These calculated values have been blurred a little, so none is exact

At the approximate HSE06 level, a magnesium atom occupying a silicon site paired with phosphorus on the silicon site in β-Si3N4 shows a binding energy of the pair in charge state -1 of 1.51 eV.
At the approximate HSE06 level, N on O's site next to interstitial Li in alpha-quartz SiO2 (remark: the host may rearrange around N_O–Li_i(-2); some electrons of N_O–Li_i(-2) may be the host's own) shows a transition level above valence band (0/-2) of 7.85 eV.